Task: estimate the ML-PBEsol result for MgPtZn in P-6.
Answer: shear modulus μ 37.3 GPa